All values below are estimates from a machine-learned model of what the named method would give, not calculations or measurements. Some random noise has been added.

Next is the Ni(001)/TiO2-terminated BaTiO3(001) interface after the addition of C at a coverage of 1/3 ML (remark: not checked against measurements), where estimated DFT (r2SCAN) puts the work of separation at about 0.93 J/m2.
Q: What is the estimated DFT (r2SCAN) relaxed work of separation (impurity left on the energetically preferred surface) for NbO(110) covered first with 8.0 atoms of N per square nanometre and then with W(110) (remark: not checked against measurements)? A: 2.94 J/m2.
Estimated r2SCAN+rVV10 predicts the relaxed work of adhesion for an interface holding 2.0 atoms/nm² of C between Ir(111) and rutile-structured TiO2(101) (remark: this method failed a lab check: a work of adhesion's change between two substrates) to be 1.15 J/m2.
For a film of Fe(110) on WO3(001) with 9.2 atoms/nm² of B at the interface (remark: not checked against measurements), the relaxed separation work (lower of the values for leaving the impurity on the film or on the substrate) at the estimated DFT (r2SCAN) level of theory is 0.89 J/m2.
With the estimated DFT (r2SCAN) functional, the relaxed separation work (lower of the values for leaving the impurity on the film or on the substrate) for Nb2O5(111) coated with Ag(111), with 11.9 atoms/nm² of H at the boundary (remark: not checked against measurements) works out to 0.3 J/m2.
In the estimated DFT (r2SCAN) description of the Cd(0001)/NiGe(111) boundary decorated with 0.82 ML of H (remark: not checked against measurements), the relaxed separation work (lower of the values for leaving the impurity on the film or on the substrate) is 0.4 J/m2.
Evaluating the separation energy per unit area (after relaxation, impurity kept on the side that minimizes the energy) for Cr(110) on Y2O3(110) with Mn at a dose of 8.8e14 cm^-2 between them (remark: this method failed a lab check: a work of adhesion's change between two substrates) with estimated r2SCAN+rVV10 gives 2.3 J/m2.
